Output of a DFT surrogate for real and hypothetical materials:

We ran ML-r2SCAN and r2SCAN+rVV10 on SnBeSb$_2$ (I-42d) and found that its static dielectric constant ε$_0$ is 15.

When CoLiKO$_3$ (Cmcm) is calculated with ML-PBEsol+U, the static dielectric constant ε$_0$ is 12.

When ordered BiSe$_{0.5}$S$_{1.5}$ (Cmc2$_1$) is calculated with ML-r2SCAN and HSE06, the static dielectric constant ε$_0$ is 48.

We ran ML-r2SCAN and r2SCAN+rVV10 on Zn$_3$BaS$_4$ (P3$_1$21) and found that its static dielectric constant ε$_0$ is 11.

We ran ML-r2SCAN and r2SCAN+rVV10 on InScMnSe$_3$ (P2$_1$/m) and found that its static dielectric constant ε$_0$ is 24.

When NdMoN3 (Pna21) is calculated with ML-r2SCANh, the static dielectric constant ε$_0$ is 51.

We ran ML-r2SCAN meta-GGA on TiBi$_2$CaO$_6$ (R3) and found that its static dielectric constant ε$_0$ is 39.

We ran ML-r2SCAN+rVV10 and PBEsol+U on AlMnAgTe$_3$ (Cm) and found that its static dielectric constant ε$_0$ is 10.

When CsBaSiO$_4$H (P2$_1$) is calculated with ML-r2SCANh, the static dielectric constant ε$_0$ is 10.

We ran ML-r2SCAN+U and HSE06 on V$_{10}$TiHf$_3$GeO$_{24}$ (P2$_1$) and found that its static dielectric constant ε$_0$ is 18.

We ran ML-r2SCAN0 on La$_2$Te$_3$O$_{12}$ (P-42$_1$m) and found that its static dielectric constant ε$_0$ is 10.

When NiSbPBr$_4$Cl$_4$ (C2/c) is calculated with ML-r2SCAN+U and HSE06, the static dielectric constant ε$_0$ is 9.